Estimates from a network trained on simulations for materials that may not exist (not calculations):

Formula  Space group  Theory  Absorption of a small sphere in water (400 to 700 nm) [μm²/μm³]
Ca3Zr2Cu2Sb4  P-3m1  ML-r2SCAN  12.2